Machine-learning estimates, not calculations

compound	symmetry	system	functional	remark	result
4H-SiC	-	nearest-neighbor pair of a V_C vacancy and Se substituting for C	ML-predicted HSE06	-	binding energy (positive if they attract) (Se_C(+2) + v_C(+1) → Se_C–v_C(+3)) 0.04 eV
monoclinic HfO2	P21/c	strontium in place of one hafnium atom beside molybdenum at a hafnium site	ML-predicted HSE06	-	reaction energy gain for Mo_Hf(0) + Sr_Hf(-2) → Mo_Hf–Sr_Hf(-2) 0.18 eV
wurtzite AlN	-	Sb_Al-N_i complex	ML-predicted HSE06	shallow levels aren't counted	location of ε(+1/-1) above the valence band edge 3.66 eV
silicon	-	Cu_i-F_i complex	ML-predicted HSE06	-	charge-conserving binding energy for Cu_i(+1) + F_i(-1) → Cu_i–F_i(0) 0.86 eV
wurtzite GaN	-	nearest-neighbour configuration of an empty N lattice site and a single Ga interstitial	surrogate HSE06	-	binding energy (positive if they attract) (v_N(-1) + Ga_i(+1) + e⁻ → v_N–Ga_i(-1)) 3.41 eV
Al2O3	C2/m	+4 state of Mo interstitial, θ-phase	estimated r2SCAN	-	diffusion barrier 1.67 eV